| Crystal | Space group | System | Functional | Remark | Result |
|---|---|---|---|---|---|
| amorphous Nb50Fe50 oxide | - | - | ML-r2SCAN+rVV10 | a learned potential made the glass | Young's modulus E 79 GPa |
| Fm-3m Al(100) on Fm-3m CoSi2(111) | - | - | ML-r2SCAN+rVV10 | this method failed a lab check | work of separation per unit area 2.42 J/m^2 |
| Au₂(SeO₃)₂(SeO₄) | Cmc2₁ | substitutional potassium on the gold site | ML-HSE06 | further charges may be stable | acceptor ionization energy (-/0) 1.25 eV |
| Os(0001)/MoO₃(100) | - | - | ML-r2SCAN+rVV10 | this method failed a lab check | interface separation energy 1.10 J/m^2 |
| I5Sn2Pb | I4/mcm | (112) surface | ML-RPBE | - | DFT (RPBE) adsorption energy for N* 2.25 eV |
| amorphous Ge₇As₅₅Se₃₈ | - | - | ML-r2SCAN+D3 | a learned potential made the glass | energy of formation 0.01 eV/atom |
| SrSnO₃–K₀.₅Ag₀.₅Ta₀.₇₅Sb₀.₂₅O₃ heterointerface grown on LaAl₀.₇₅Ga₀.₂₅O₃(001) | - | - | an ML model of a dielectric-dependent hybrid+SOC | this method failed a lab check | hole barrier from SrSnO₃ into K₀.₅Ag₀.₅Ta₀.₇₅Sb₀.₂₅O₃ -0.80 eV |
| GaP(001)–ScRe₂ interface | - | - | ML-r2SCAN with HSE06 band edges | this method failed a lab check | Schottky barrier to the conduction band 0.93 eV |